Estimated by a model fitted to DFT

formula  space group  case  method  remark  result
β-Ga2O3  C2/m  Cd on Ga's site next to a vacancy of O  surrogate HSE06  -  pair binding energy (> 0 is attractive) for (Cd_Ga-V_O)⁻¹ formed from Cd_Ga⁻¹ + V_O⁰ 0.69 eV
alpha-quartz SiO2  -  (As_Si + Hf_Si) complex  ML-estimated HSE06  shallow levels aren't counted  E(-1/+1) - E_VBM 4.12 eV
CuAu-type GaInAs2  -  (Ta_In + V_As) complex, alloy in an ordered configuration  ML-HSE06  shallow levels aren't counted  E(+1/+2) - E_VBM 0.12 eV
ZnGaInO4  P2/m  (Fe_Ga + O_i) complex, alloy in an ordered configuration  surrogate HSE06  shallow levels aren't counted  E_CBM - E(-2/-1) 0.16 eV
baddeleyite-type HfO2  -  (Si_Hf + Li_i) complex  ML-HSE06  -  pair binding energy (> 0 is attractive) for Fermi level in the middle of the gap 0.9 eV
wurtzite AlN  P6_3mc  (C_N + N_i) complex  ML-estimated HSE06  -  pair binding energy (> 0 is attractive) for neutral defects 2.75 eV
rhombohedral YOF  R-3m  Pd diffusing interstitially, +2 charge state  estimated HSE06  -  migration barrier 2.03 eV
tetragonal ZrO2  P4_2/nmc  Au diffusing interstitially, +2 charge state  ML-estimated HSE06  -  migration barrier 1.91 eV
4H-SiC  -  (Al_C + Zn_Si) complex  ML-HSE06  -  pair binding energy (> 0 is attractive) for (Al_C-Zn_Si)⁺¹ formed from Al_C⁺¹ + Zn_Si⁰ 2.6 eV
2H-WSe2  P63/mmc  O on Se's site next to interstitial C  estimated HSE06  shallow levels aren't counted  E(-1/0) - E_VBM 1.44 eV
C-type Y2O3  -  (Hf_Y + Ti_Y) complex  ML-predicted HSE06  -  pair binding energy (> 0 is attractive) for (Hf_Y-Ti_Y)⁻² formed from Hf_Y⁻¹ + Ti_Y⁻¹ 0.08 eV
bixbyite In2O3  -  (In_O + Sn_In) complex  ML-HSE06  -  pair binding energy (> 0 is attractive) for neutral defects 1.39 eV
zinc-blende ZnTe  F-43m  diffusion of the Zr_Zn-V_Zn complex, -2 charge state  ML-estimated r2SCAN  -  migration barrier 1.47 eV
h-BN  P63/mmc  C on N's site next to Ca on B's site  ML-predicted HSE06  -  pair binding energy (> 0 is attractive) for (C_N-Ca_B)⁺³ formed from C_N⁺¹ + Ca_B⁺¹ + h⁺ 2.27 eV
ZrHfO4  Pc  (Cu_i + Cu_i) complex, alloy in an ordered configuration  ML-estimated HSE06  -  pair binding energy (> 0 is attractive) for (Cu_i-Cu_i)⁰ formed from Cu_i⁻¹ + Cu_i⁺¹ 0.77 eV
rutile SnO2  -  (Ca_Sn + Fe_Sn) complex  ML-predicted HSE06  -  pair binding energy (> 0 is attractive) for Fermi level in the middle of the gap 0.8 eV
diamond cubic Si  Fd-3m  interstitial N next to interstitial Si  estimated HSE06  -  pair binding energy (> 0 is attractive) for Fermi level in the middle of the gap 3.37 eV
Sc2O3  Ia-3  Zr migration by the interstitial mechanism, bixbyite, charge 0  surrogate r2SCAN  -  migration barrier 1.88 eV
rutile GeO2  P42/mnm  B on Ge's site next to Y on Ge's site  estimated HSE06  -  pair binding energy (> 0 is attractive) for Fermi level in the middle of the gap 0.12 eV
wurtzite GaN  -  (Si_N + V_Ga) complex  estimated HSE06  -  pair binding energy (> 0 is attractive) for (Si_N-V_Ga)⁺³ formed from Si_N⁺² + V_Ga⁺¹ 7.11 eV
zinc-blende GaP  F-43m  Sn diffusing interstitially, neutral  estimated HSE06  -  migration barrier 0.82 eV
zinc-blende ZnS  F-43m  Br diffusing interstitially, +3 charge state  ML-estimated r2SCAN  -  migration barrier 1.17 eV
zinc-blende GaAs  F-43m  (Sn_Ga + Mn_i) complex  ML-predicted HSE06  -  pair binding energy (> 0 is attractive) for Fermi level at the conduction band minimum 0.13 eV
diamond-cubic Ge  Fd-3m  (C_i + F_i) complex  ML-predicted HSE06  shallow levels aren't counted  E(-1/0) - E_VBM 0.47 eV